Estimates for ideal, clean interfaces

ML-predicted r2SCAN+rVV10 gives La(111) [Fm-3m] grown on Rb2S(111) [Fm-3m] (remark: this method failed a lab check: work of separation) a separation work of 0.41 J/m2. ML-predicted r2SCAN+rVV10 predicts that a CuZn(110)/IrO2(110) (rutile structure) stack (remark: this method has passed no lab check, and failed one on pairs that react) has an ideal work of separation (W_sep) of 2.47 J/m2. ML-predicted r2SCAN+rVV10 predicts that FePd(001) [P4/mmm] grown on Bi2Se3O10(110) [C2/c] (remark: this method failed a lab check: work of separation) has a separation work of 3.04 J/m2. ML-predicted r2SCAN+rVV10 predicts that La2TiO5(100) [Pnma] grown on ZnSnP2(110) [I-42d] has a separation work of 1.54 J/m2. ML-predicted r2SCAN+rVV10 gives Fm-3m ScS(100) on Pm-3m Ba3SnO(100) a separation work of 1.22 J/m2. ML-predicted r2SCAN+rVV10 predicts that TaTe4(100) [P4/mcc] grown on Cu(111) [Fm-3m] has a separation work of 1.19 J/m2. ML-predicted r2SCAN+rVV10 gives Si(110) [Fd-3m] grown on Cu2GeSe3(010) [Cc] a separation work of 2.14 J/m2. ML-predicted r2SCAN+rVV10 predicts that P-31m Ta2N(10-10) on P-31c Ti6O(10-10) has a separation work of 5.99 J/m2. ML-predicted r2SCAN+rVV10 predicts that Pb(111) [Fm-3m] grown on YbSi2(11-20) [P6/mmm] has a separation work of 1.09 J/m2. ML-predicted r2SCAN+rVV10 gives PbTe(110) [Fm-3m] grown on CuInS2(110) [I-42d] a separation work of 0.6 J/m2. ML-predicted r2SCAN+rVV10 gives ZrC(100) [Fm-3m] grown on PtAl(110) [P213] a separation work of 2.65 J/m2. ML-predicted r2SCAN+rVV10 predicts that Ca3VN3(001) [Cmcm] grown on BN(0001) [P63/mmc] has a separation work of 0.39 J/m2. ML-predicted r2SCAN+rVV10 gives NbIr3(100) [Pm-3m] grown on CuAl2(211) [I4/mcm] a separation work of 5.35 J/m2. ML-predicted r2SCAN+rVV10 gives YSi(111) [Cmcm] grown on Ni3C(10-14) [R-3c] a separation work of 3.68 J/m2. ML-predicted r2SCAN+rVV10 gives TiGa3(112) [I4/mmm] grown on Ti(10-11) [P63/mmc] a separation work of 3.68 J/m2. ML-predicted r2SCAN+rVV10 predicts that SrZrO3(100) [Pm-3m] grown on SrSnO3(010) [Pnma] has a separation work of 3.13 J/m2. ML-predicted r2SCAN+rVV10 gives MgCu2(110) [Fd-3m] grown on HfRu(110) [Pm-3m] a separation work of 3.34 J/m2. ML-predicted r2SCAN+rVV10 gives TiRu(111) [Pm-3m] grown on GaP(111)B [F-43m] (remark: this method failed a lab check: work of separation) a separation work of 3.87 J/m2. ML-predicted r2SCAN+rVV10 gives ZnSiN2(010) [Pna21] grown on BaS(100) [Fm-3m] a separation work of 0.79 J/m2. ML-predicted r2SCAN+rVV10 predicts that an Y(0001)/W2B(101) (CuAl2 structure) stack (remark: this method has passed no lab check, and failed one on pairs that react) has an ideal work of separation (W_sep) of 3.7 J/m2. ML-predicted r2SCAN+rVV10 gives LiPd(10-10) [P-6m2] grown on AlF3(0001) [R-3c] (remark: this method failed a lab check: work of separation) a separation work of 1.4 J/m2. ML-predicted r2SCAN+rVV10 predicts that NiSi2(111) [Fm-3m] grown on TiS3(10-1) [P21/m] (remark: this method failed a lab check: work of separation) has a separation work of 0.89 J/m2. ML-predicted r2SCAN+rVV10 predicts that NbPd3(001) [I4/mmm] grown on LaRu2(100) [Fd-3m] has a separation work of 4.39 J/m2. ML-predicted r2SCAN+rVV10 gives Pnma PbBr2(001) on Fm-3m HfO2(111) a separation work of 0.37 J/m2. ML-predicted r2SCAN+rVV10 predicts that Fm-3m YH2(111) on P21/c Ba2TiO4(001) (remark: this method failed a lab check: work of separation) has a separation work of 0.68 J/m2. ML-predicted r2SCAN+rVV10 gives TaO2(110) [P42/mnm] grown on TeO3(01-12) [R-3c] (remark: this method failed a lab check: work of separation) a separation work of 4.16 J/m2. ML-predicted r2SCAN+rVV10 gives CaS(100) [Fm-3m] grown on ZnO(10-10) [P63mc] a separation work of 0.94 J/m2. ML-predicted r2SCAN+rVV10 gives Au(100) [Fm-3m] grown on Mo3B2(201) [P4/mbm] a separation work of 3.16 J/m2. ML-predicted r2SCAN+rVV10 gives NdSb(100) [Fm-3m] grown on ZnTe(100) [F-43m] (remark: this method failed a lab check: work of separation) a separation work of 0.92 J/m2. ML-predicted r2SCAN+rVV10 predicts that LaMg3(100) [Fm-3m] grown on LiGa(100) [Fd-3m] has a separation work of 1.66 J/m2. ML-predicted r2SCAN+rVV10 predicts that Pd(110) [Fm-3m] grown on Cu2HgGeS4(103) [I-42m] (remark: this method failed a lab check: work of separation) has a separation work of 2.29 J/m2. ML-predicted r2SCAN+rVV10 gives Fm-3m Fe3Al(100) on P6/mmm NbB2(10-11) a separation work of 4.24 J/m2.